Estimates, from a fitted model

# ML-estimated band gap [eV]
OsS1.77Te0.2 | 1.6
V$_{4}$Li$_{2}$O$_{11}$ | 2.0
Bi$_{4}$BrO$_{4}$F$_{3}$ | 3.2
Ca$_{1.92}$Zn$_{1.08}$O$_{4}$ | 3.5
PdO$_{1.9}$Se$_{0.1}$ | 0.9
KZnBiTe$_{3}$ | 0.80
Hg2.82S0.18O2I2 | 2.2
CeK9Se6 | 2.2
Ge$_{0.17}$Pb$_{0.83}$Se$_{0.9}$S$_{0.1}$ | 0.46
BaEu$_{2}$ZnSO$_{3}$ | 2.0
Cs$_{2}$AgBiBr$_{5.64}$I$_{0.36}$ (Fm-3m) | 2.2
CsSn$_{0.33}$Ge$_{0.67}$Br$_{3}$ | 2.2
H$_{1.2}$Au$_{0.8}$ | 2.6
Ba$_{4}$Bi$_{3}$Se$_{8}$Cl | 1.0
CuAg$_{3}$S$_{1.9}$O$_{0.1}$ | 1.2
AlH$_{6}$IO$_{3.95}$N$_{0.05}$ | 5.2
SrTlInSe$_{4}$ | 1.8
Rb8Ce2I18O53 | 2.6
Cu$_{2}$Ge$_{0.39}$O$_{4}$Sn$_{0.61}$Zn | 1.9
Ba4Au10.45B0.55O20F (Cmc21) | 2.1
Li2Mn(CrO4)2 | 1.3
La2Ni2Se2O3 | 0.9
Sc$_{15}$CuAs$_{3}$PSe$_{16}$ | 1.0
Cs$_{3}$Sb$_{0.69}$Bi$_{1.31}$Cl$_{9}$ | 2.9